Neural-network predictions (not first-principles results)

1. amorphous Ga-Y-Mg-O (cation ratio Ga:Y:Mg = 79:15:6): an ML model of a learned potential mass density ρm 4.37 g/cm³
2. amorphous SiTiSrON (20.2 at.% Si, 13.6 at.% Ti, 1 at.% Sr, 58.7 at.% O and 6.5 at.% N): an ML model of a learned potential mass density ρm 2.95 g/cm³